Surrogate-model predictions (not calculations):

According to ML-DFT (r2SCAN), Li7Zr8Sb8Pd in P-31c, no. 163 has an interband ε2 at 0.5 eV of 38.
At the ML-DFT (r2SCAN) level, LuTaNi2P2 in R3m, no. 160 shows an interband ε2 at 0.5 eV of 23.
According to ML-r2SCAN+rVV10, ordered Hf0.5Zr0.5S in R-3m, no. 166 has an interband ε2 at 0.5 eV of 58.
At the ML-DFT (r2SCAN) level, CaPd3Sn in Cmcm shows an interband ε2 at 0.5 eV of 69.
According to ML-DFT (r2SCAN), W2ZnSi in Fm-3m, no. 225 has an interband ε2 at 0.5 eV of 36.
According to ML-DFT (r2SCAN), Y3Ir2PtIn3 in P-62m, no. 189 has an interband ε2 at 0.5 eV of 75.
At the ML-r2SCAN+rVV10 level, GeMg2 in Ibam shows an interband ε2 at 0.5 eV of 1.2.
According to ML-DFT (r2SCAN), SrCu2 in P6/mmm, no. 191 has an interband ε2 at 0.5 eV of 23.
At the ML-DFT (r2SCAN) level, CrFe5P in P4/mmm, no. 123 shows an interband ε2 at 0.5 eV of 57.
According to ML-r2SCAN+rVV10, ScHBr in R-3m has an interband ε2 at 0.5 eV of 7.
At the ML-DFT (r2SCAN) level, Y3Fe6Zn2 in Im-3m, no. 229 shows an interband ε2 at 0.5 eV of 74.
At the ML-DFT (r2SCAN) level, VC2 in R3, no. 146 shows an interband ε2 at 0.5 eV of 43.